Estimates, from a fitted model

compound | ML-estimated melting temperature [kelvins]
Pt2Cu: 1567
Co7Rh: 1660
Cs3V4Re3O22: 1024
La26In9Co8: 969
NaAlS2: 1269
Se2Yb: 1616
SrSn3: 940
Fe1.9O3Sn0.1: 1707
ZrTl2Cl6: 884
MgMo3Se4: 1459
Cs2TaI6: 895
Tl4FeI6: 645
AsI5: 385
EuCdSiS4: 1343
ZnP10: 924
Au2Hf: 2014
Mg17Ga12 [I-43m]: 732
Ce4B4I5: 1495
RbGd2SCl5: 1103
Ca3SrF8: 1548
Cs0.56Rb1.44: 321
Sn2B2O7: 1570
GaSCl7: 317
Ni0.01Br0.99: 280
YAsS4: 1154
HfSn5 [Cmcm]: 887
SeF4: 250
Zr0.05Hf0.95C0.94: 3996
S2In0.48Co3Sn1.52: 1213
OBr: 270
Ti3N2: 2556
K5ScF8: 1130